# Neural-network predictions for materials that may not exist (not first-principles results)

ML-DFT-r2SCAN run on Au₆AgRhBa₂ (space group #12) finished: plasma frequency = 2.93 eV